Every entry in this file is a machine-learned estimate of what the listed functional would return, not a calculated or measured result. Some random noise has been added.

ML-predicted r2SCAN work of separation for an interface holding 13.4 atoms of S per square nanometre between Ag(111) and matlockite-type LaOBr(001) (remark: not checked against measurements): 0.10 J/m2.
In the case of a defect pair in Ge (Fd-3m) with P occupying one Ge site next to an interstitial Na atom (remark: all defects neutral), the pair binding energy from ML-predicted HSE06 is 0.1 eV.
The pair binding strength (energy by which the neutral pair lies below its separate neutral constituents) that ML-predicted HSE06 assigns to rutile TiO2 with one Li atom in place of a host Ti atom sitting right next to interstitial Cr is 5.9 eV.
The table lists the ML-predicted r2SCAN work of separation (relaxed, with the impurity staying on whichever surface gives the lower energy) for Au(111) on C40-type TaSi2(10-11) with 2/3 ML of Si between them (remark: not checked against measurements) as 1.3 J/m2.
For the best-site segregation energy (interface minus semiconductor interior) for an extra Cl atom between lattice sites at the buried interface of amorphous SiO1.22N0.52-covered Si(001) (remark: an idealized interface; a learned potential made the glass), the ML-predicted r2SCAN value is about -4.5 eV.
The binding energy (neutral pair relative to its separate neutral parts, positive if bound) obtained with ML-predicted HSE06 for the Na-on-Si substitution adjacent to the Mn interstitial in Si (Fd-3m) is 2.5 eV.
Based on ML-predicted HSE06, the binding energy (drop in energy from two distant neutral defects to one neutral pair) for N at an interstitial site immediately neighbouring the N_Ge substitutional defect in germanium is estimated at about 2.1 eV.
Density functional theory with ML-predicted HSE06 puts the neutral binding energy (referenced to the two isolated neutral defects, positive if pairing is favoured) for one Fe atom in an interstitial position and one Sr atom in place of a host Si atom in adjacent positions in the SiGe lattice at 1.9 eV.
What does ML-predicted HSE06 give for the pairing energy (isolated neutral defects minus neutral pair, positive if bound) of a pair of adjacent defects in Si comprising the Pt-on-Si substitution and an extra O atom between lattice sites? 0.6 eV.
For the Mo3Si/SiGe(110) heterointerface hosting one Cr atom in an interstitial position (remark: an idealized interface), ML-predicted r2SCAN gives the segregation energy (minimum dopant energy over interface sites minus its energy within the semiconductor) as -2.6 eV.
ML-predicted HSE06 | one Mn atom in an interstitial position added to a dopant-vacancy complex of composition SeV in Si (remark: all defects neutral) | interstitial trapping energy | 3.15 eV
Method: ML-predicted HSE06; property: binding energy (cost of moving the two defects far apart, all species neutral); structure: the nearest-neighbour configuration of As on the N sublattice and a single Zr atom replacing Ga in wurtzite GaN; value: 0.08 eV.
Property: work of separation (relaxed, with the impurity staying on whichever surface gives the lower energy); system: Be(0001) deposited over a sheet density of 6.3e14 C atoms per cm² on aluminium diboride-type YB2(10-11) (remark: this method has passed no lab check, and failed one on pairs that react); ML-predicted r2SCAN+rVV10 value: 2.7 J/m².
We consider Ge substituting for Si where Re meets Si(110) (remark: an idealized interface), for which the ML-predicted r2SCAN interface segregation energy (referenced to the dopant inside the semiconductor, negative if the best interface site attracts it) is 0.4 eV.
Property: interface segregation energy (referenced to the dopant inside the semiconductor, negative if the best interface site attracts it); system: Si substituting for Ge at the interface that Ge(001) forms with La5Si3 (remark: an idealized interface); ML-predicted r2SCAN value: -0.07 eV.
The ML-predicted HSE06 prediction for the defect-defect binding energy of Na at an interstitial site and the Mg-on-Si substitution side by side in SiGe (F-43m) (remark: all defects neutral) is 1.3 eV.
Using ML-predicted r2SCAN, we find that the interface segregation energy for the Pd_i defect at the boundary between Si(110) and a film of Hf5Ge3 (remark: an idealized interface) is -2.64 eV.
